Neural-network predictions for possibly hypothetical materials (not simulated directly):

With ML-r2SCAN, we obtain for Mn3Cr2Fe3B2S2 (P21, monoclinic) a ħω_p of 1.51 eV.

Calculations on ordered Sr3V9Sb0.5P1.5 (Immm, orthorhombic) with ML-r2SCAN yield a ħω_p of 1.68 eV.

With ML-r2SCAN, we obtain for SrPd5Sb3 (Cmcm, orthorhombic) a ħω_p of 2.93 eV.

With ML-r²SCAN+U, we obtain for Cu5V12O30 (C2/m) a ħω_p of 0.86 eV.

With ML-r2SCAN, we obtain for W2Mn3Ir (R-3m, rhombohedral) a ħω_p of 2.19 eV.

Calculations on Zr3Pd4B3 (P3m1, trigonal) with ML-r2SCAN yield a ħω_p of 2.73 eV.

With ML-r2SCAN, we obtain for PdAg2 (P-3m1) a ħω_p of 7.19 eV.

With ML-r2SCAN, we obtain for Sr4La6Y3Al2Pt2 (Amm2, orthorhombic) a ħω_p of 1.63 eV.

Calculations on Sc6Ru5Ag (Immm, orthorhombic) with ML-r2SCAN yield a ħω_p of 5.00 eV.

Calculations on Y2Ag3Ga (Pmm2, orthorhombic) with ML-r2SCAN yield a ħω_p of 4.47 eV.

With ML-r2SCAN, we obtain for BaCuSn3 (Cmmm) a ħω_p of 3.95 eV.

Calculations on Ca2CoGaSn (I-42m) with ML-r2SCAN yield a ħω_p of 2.01 eV.